These calculated values have been blurred a little, so none is exact.

Approximate DFT-HSE06 binding energy (positive if they attract) (between neutral defects) for the F–Cl complex (F_S–Cl_S) in molybdenite (moly disulfide) (P63/mmc, no. 194): about 1.22 eV.
The approximate DFT-r2SCAN result for the segregation energy (from the interior of Si) of phosphorus occupying Ge or Si lattice sites at the interface of germanium on (110)-oriented silicon (areal density 0.8 × 10¹⁴ cm⁻²) is 0.03 eV.
For the segregation energy from the bulk of the Sb_Ge defect with 5 Ti, 1 Ge and 1 Si neighbours in amorphous Ti0.50(Si,Ge)0.50 at its contact with the Si0.5Ge0.5 substrate (site 6, wide sample 4), approximate HSE06 with spin–orbit coupling yields about -1.10 eV.
For Ga on Si's site next to Sn on Si's site in alpha-quartz SiO2 (P3221) (remark: some electrons of Ga_Si–Sn_Si(-2) may be the host's own), we find the approximate DFT-r2SCAN binding energy (positive if they attract) (Ga_Si(-1) + Sn_Si(-1) → Ga_Si–Sn_Si(-2)) to be -0.95 eV.
Next is the vacancy–Ga complex (v_O–Ga_Hf) in hafnium zirconate (Pc, no. 7, long-range-ordered alloy), where approximate DFT-HSE06 puts the binding energy (positive if they attract) (between neutral defects) at 3.91 eV.
At the approximate DFT-r2SCAN level, the segregation energy (from the interior of InP) for Sn incorporated on Ga or In sites at the In0.5Ga0.5As/InP(001) heterojunction interface (areal density 1.43 × 10¹⁴ cm⁻²) is about -0.09 eV.
